Values estimated by a neural network

With ML-r2SCAN+rVV10 with HSE06 band edges, we obtain for I4/mcm Ta2B(001) on P63/mmc CaIn2P2(0001) (remark: this method failed a lab check) an electron barrier of 1.10 eV.
With ML-r2SCAN+rVV10 with HSE06 band edges, we obtain for an YB4 (100) [P4/mbm]/Al4CO4 (010) [Cmc21] Schottky contact (remark: this method failed a lab check) an electron barrier of 1.51 eV.
With ML-r2SCAN+rVV10 with HSE06 band edges, we obtain for a NiMnSb (110) [F-43m]/HgCdO2 (11-1) [C2/m] Schottky contact (remark: this method failed a lab check) an electron barrier of 0.03 eV.
Calculations on Pm-3m ThRh3(100) on P4/nmm BaZrN2(001) with ML-r2SCAN+rVV10 with HSE06 band edges (remark: this method failed a lab check) yield an electron barrier of 0.50 eV.
Calculations on a PrCd (100) [Pm-3m]/FeP2 (010) [Pnnm] Schottky contact with ML-r2SCAN+rVV10 with HSE06 band edges (remark: this method failed a lab check; 4f levels left out) yield an electron barrier of 0.43 eV.
With ML-r2SCAN+rVV10 with HSE06 band edges, we obtain for a Ta3Al2C (100) [P4132]/MgO (100) [Fm-3m] Schottky contact (remark: this method failed a lab check) an electron barrier of 2.38 eV.
Calculations on a TiSi2 (021) [Cmcm]/RbSmO2 (0001) [R-3m] Schottky contact with ML-r2SCAN+rVV10 with HSE06 band edges (remark: this method failed a lab check; 4f levels left out) yield an electron barrier of 4.20 eV.
With ML-r2SCAN+rVV10 with HSE06 band edges, we obtain for a CoSi (100) [P213]/AlSb (100) [F-43m] Schottky contact (remark: this method failed a lab check) an electron barrier of 1.13 eV.
With ML-r2SCAN+rVV10 with HSE06 band edges, we obtain for a Pd (110) [Fm-3m]/ErNiSb (110) [F-43m] Schottky contact (remark: this method failed a lab check; 4f levels left out) an electron barrier of 0.28 eV.
With ML-r2SCAN+rVV10 with HSE06 band edges, we obtain for a NiSi2 (110) [Fm-3m]/Cu2CdGeS4 (010) [Pmn21] Schottky contact (remark: this method failed a lab check) an electron barrier of 0.55 eV.
With ML-r2SCAN+rVV10 with HSE06 band edges, we obtain for Fm-3m Ag(100) on P212121 As2O5(101) (remark: this method failed a lab check) an electron barrier of 0.56 eV.
Calculations on P63/mmc Mg(0001) on P21/c BaO2H2(001) with ML-r2SCAN+rVV10 with HSE06 band edges (remark: this method failed a lab check) yield an electron barrier of 2.26 eV.
Calculations on a TaC (100) [Fm-3m]/InGaN2 (010) [Pmc21] [wurtzite (10-10)] Schottky contact, lattice match 2 with ML-r2SCAN+rVV10 with HSE06 band edges (remark: this method failed a lab check) yield an electron barrier of -0.01 eV.
With ML-r2SCAN+rVV10 with HSE06 band edges, we obtain for a LaRh (010) [Cmcm]/ScAlN2 (110) [Pmc21] [wurtzite (10-10)] Schottky contact (remark: this method failed a lab check) an electron barrier of 1.72 eV.
Calculations on R-3m Bi(01-12) on P3m1 CuScS2(11-20) with ML-r2SCAN+rVV10 with HSE06 band edges (remark: this method failed a lab check) yield an electron barrier of 0.91 eV.
With ML-r2SCAN+rVV10 with HSE06 band edges, we obtain for a TaC (100) [Fm-3m]/Sn2S3 (001) [Pnma] Schottky contact (remark: this method failed a lab check) an electron barrier of 0.29 eV.
Calculations on Fm-3m Ag(111) on Cmcm AgCuS(010) with ML-r2SCAN+rVV10 with HSE06 band edges (remark: this method failed a lab check) yield an electron barrier of 0.54 eV.
With ML-r2SCAN+rVV10 with HSE06 band edges, we obtain for I4/mmm SrGa4(101) on P63mc AlN(11-20) (remark: this method failed a lab check) an electron barrier of 2.55 eV.
With ML-r2SCAN+rVV10 with HSE06 band edges, we obtain for Fm-3m Ca(100) on P41212 SiO2(101) (remark: this method failed a lab check) an electron barrier of 1.51 eV.
Calculations on a Na (110) [Im-3m]/CaO (100) [Fm-3m] Schottky contact with ML-r2SCAN+rVV10 with HSE06 band edges (remark: this method failed a lab check) yield an electron barrier of 1.69 eV.
With ML-r2SCAN+rVV10 with HSE06 band edges, we obtain for a WN (0001) [P-6m2]/SrCN2 (01-12) [R-3m] Schottky contact (remark: this method failed a lab check) an electron barrier of 1.57 eV.
With ML-r2SCAN+rVV10 with HSE06 band edges, we obtain for a W (111) [Im-3m]/BiInO3 (110) [Pna21] Schottky contact (remark: this method failed a lab check) an electron barrier of 1.57 eV.
Calculations on a Pm (0001) [P63/mmc]/Sr3P4 (010) [Fdd2] Schottky contact with ML-r2SCAN+rVV10 with HSE06 band edges (remark: this method failed a lab check; 4f levels left out) yield an electron barrier of 0.28 eV.
With ML-r2SCAN+rVV10 with HSE06 band edges, we obtain for a VB (010) [Cmcm]/SrMoO4 (001) [I41/a] Schottky contact (remark: this method failed a lab check) an electron barrier of 0.62 eV.
Calculations on a TaP (001) [I41md]/CdS (100) [F-43m] Schottky contact with ML-r2SCAN+rVV10 with HSE06 band edges (remark: this method failed a lab check) yield an electron barrier of 0.55 eV.
With ML-r2SCAN+rVV10 with HSE06 band edges, we obtain for Pm-3m TmMg(110) on F-43m InAs(110) (remark: this method failed a lab check; 4f levels left out) an electron barrier of -0.49 eV.
With ML-r2SCAN+rVV10 with HSE06 band edges, we obtain for a NiSi (111) [Pnma]/RbTbSe2 (10-14) [R-3m] Schottky contact (remark: this method failed a lab check; 4f levels left out) an electron barrier of 0.98 eV.
With ML-r2SCAN+rVV10 with HSE06 band edges, we obtain for a TbAs (100) [Fm-3m]/CuI (111)A [F-43m] Schottky contact, lattice match 2 (remark: this method failed a lab check; 4f levels left out) an electron barrier of 1.61 eV.
Calculations on a TbMg (111) [Pm-3m]/Cu2HgGeS4 (103) [I-42m] Schottky contact, lattice match 2 with ML-r2SCAN+rVV10 with HSE06 band edges (remark: this method failed a lab check; 4f levels left out) yield an electron barrier of 0.26 eV.
With ML-r2SCAN+rVV10 with HSE06 band edges, we obtain for Im-3m Mo(111) on P21/m V2O5(001) (remark: this method failed a lab check) an electron barrier of 0.24 eV.
With ML-r2SCAN+rVV10 with HSE06 band edges, we obtain for a Ta4AlC3 (0001) [P63/mmc]/Hf2N2S (0001) [P-3m1] Schottky contact (remark: this method failed a lab check) an electron barrier of -0.16 eV.
Calculations on C2/m Ni3Sn4(001) on R3m Sb2TeSe2(0001) with ML-r2SCAN+rVV10 with HSE06 band edges (remark: this method failed a lab check) yield an electron barrier of -0.18 eV.